ZrO2 with an Al3Ba overlayer by ML-DFT (r2SCAN) (remark: a learned potential made the glass; this method failed a lab check) -> effective work function (EWF) 3.57 eV
DyMg2S3 [P-3m1], (01-13) slab by ML-r2SCAN+rVV10 -> surface energy γ 0.80 J/m2